Output of a DFT surrogate for real and hypothetical materials (not simulated directly).

At the ML-r2SCAN+rVV10 with HSE06 band edges level, P63/mmc Tl(10-11) on P-4m2 AlInAs2(100) [zincblende (110)] (remark: this method failed a lab check) shows an n-type Schottky barrier of 0.76 eV.

At the ML-r2SCAN+rVV10 with HSE06 band edges level, P6/mmm SrAg5(10-10) on Pnma Sr3GeO(010) (remark: this method failed a lab check) shows an n-type Schottky barrier of 0.81 eV.

At the ML-r2SCAN+rVV10 with HSE06 band edges level, an Al(111) [Fm$\bar{3}$m] contact to InSbS$_{3}$(001) [Pnma] (remark: this method failed a lab check) shows an n-type Schottky barrier of 0.30 eV.

According to ML-r2SCAN+rVV10 with HSE06 band edges, a TaB$_{2}$(0001) [P6/mmm] contact to Ga$_{2}$O$_{3}$(100) [C2/m] (remark: this method failed a lab check) has an n-type Schottky barrier of 0.01 eV.

At the ML-r2SCAN+rVV10 with HSE06 band edges level, an YSi(001) [Cmcm] contact to Ba$_{2}$ZnO$_{3}$(001) [C2/c] (remark: this method failed a lab check) shows an n-type Schottky barrier of 0.80 eV.

At the ML-r2SCAN+rVV10 with HSE06 band edges level, a CoPt(100) [P4/mmm] contact to Ga$_{2}$AsP(112) [P$\bar{4}$m2] [zincblende (110)] (remark: this method failed a lab check) shows an n-type Schottky barrier of 1.07 eV.

At the ML-r2SCAN+rVV10 with HSE06 band edges level, a Sn(100) [I4$_{1}$/amd] contact to CuInSe$_{2}$(110) [I$\bar{4}$2d] (remark: this method failed a lab check) shows an n-type Schottky barrier of 0.04 eV.

At the ML-r2SCAN+rVV10 with HSE06 band edges level, a NbN(100) [Fm$\bar{3}$m] contact to CaS(100) [Fm$\bar{3}$m], fit 2 (remark: this method failed a lab check) shows an n-type Schottky barrier of 0.63 eV.